CsBeBr3 in Pm-3m; ML-r2SCAN+rVV10; K0: 22.3 GPa
Ge0.51Te0.39Zr0.1OxNy glass (N/(N+O) = 0.5); ML-r2SCAN+rVV10 (remark: a learned potential made the glass); energy of formation: -0.98 eV atom⁻¹
Rb2NaAlH6 in Fm-3m; ML-r2SCAN; estimated bandgap: 3.14 eV
CaNi2AuN in P4/mmm, (101) surface; ML-r2SCAN; work function: 3.41 eV
KNbO3/NaTaxNb1−xO3 (x = 0.5) heterostructure on a (001) GdScO3 substrate; an ML model of a dielectric-dependent hybrid + spin-orbit coupling (remark: this method failed a lab check); conduction-band edge of NaTa0.5Nb0.5O3 above that of KNbO3: 0.58 eV
Hg0.1875Cd0.0625Mg0.75S0.875Se0.125/Al0.0625Ga0.9375P0.875Sb0.125 on Hg0.1875Cd0.8125S(001); ML-HSE06 + spin-orbit coupling (remark: this method failed a lab check); conduction-band edge of Al0.0625Ga0.9375P0.875Sb0.125 above that of Hg0.1875Cd0.0625Mg0.75S0.875Se0.125: 0.10 eV
Si0.51La0.34B0.15OxNy glass (N/(N+O) = 0.05); ML-r2SCAN+rVV10 (remark: a learned potential made the glass); Young's modulus E: 71 GPa
Td-WTe2–1L MoTe2 interface; ML-r2SCAN+rVV10 with HSE06 band edges (remark: this method failed a lab check); electron injection barrier: 0.97 eV
amorphous SiO2/HfO2 gate stack with 75% Dy–25% Sr oxide dipole layer; ML-r2SCAN (remark: a learned potential made the glass; this method failed a lab check; the HfO2 is largely crystalline); Vt shift: -0.622 V
Al4SnO7 in Pmn21, In on Sn's site; ML-DD-RSH-CAM (remark: further charges may be stable); (0/+1) CTL above the VBM: 1.73 eV
TiMn2Al5 in I4/mmm, (001) surface plane; ML-r2SCAN; work function: 4.01 eV
La5Si4 in P41212, (101) surface; ML-r2SCAN; surface energy σ: 0.96 J m⁻²
BaSnAs2 in C2/c; ML-r2SCAN and r2SCAN+rVV10; high-frequency dielectric constant ε∞: 10.1
AlBS3O12 in C2/c, Al-site Mg (Mg_Al); ML-r2SCAN with HSE06 band edges (remark: further charges may be stable); (-1/0) CTL above the VBM: 2.03 eV
Zn3CdSn3Rh9 in I4/mmm; ML-r2SCAN+rVV10; shear modulus G: 82 GPa
Ba2Sr4Al2Ga4Te15 in P1; ML-r2SCAN; shear modulus G: 14.0 GPa